MgGa2Se4 (I-4) | ML-DD-RSH-CAM with spin-orbit coupling | estimated band gap 3.44 eV
ordered Ba₀.₆Ca₀.₄O (C2/m) | ML-HSE06 hybrid DFT | estimated band gap 3.67 eV